| compound | method | remark | result |
|---|---|---|---|
| a-Ga16Si9Te75 (at.%) | ML-DFT-HSE06 | a learned potential made the glass | estimated band gap (tail states excluded) 1.39 eV |
| a-Si26As43Te9Se22 (at.%) | ML-r²SCAN+D3 | a learned potential made the glass | estimated band gap (tail states excluded) 1.54 eV |
| amorphous GaAlON (37 at.% Ga, 5.5 at.% Al, 44.8 at.% O and 12.6 at.% N) | ML-DFT-HSE06 | a learned potential made the glass | estimated bandgap with tail states 3.39 eV |
| a-Ga10La6As18Sb10S56 (at.%) | ML-r²SCAN+D3 | a learned potential made the glass | estimated band gap (tail states excluded) 1.87 eV |
| a-Ga11Sb17Te33S39 (at.%) | ML-r²SCAN+D3 | a learned potential made the glass | estimated band gap (tail states excluded) 1.18 eV |
| a-(SiO2)0.511(TiO2)0.352(Y2O3)0.136 | ML-DFT-r2SCAN | a learned potential made the glass | estimated bandgap with tail states 3.30 eV |
| a-(MgO)0.72(Ta2O5)0.22(TiO2)0.061 | ML-DFT-r2SCAN | a learned potential made the glass | estimated bandgap with tail states 3.68 eV |
| a-Mn30Si12Sb18Se40 (at.%) | ML-DFT-HSE06 | a learned potential made the glass | estimated band gap (tail states excluded) 2.23 eV |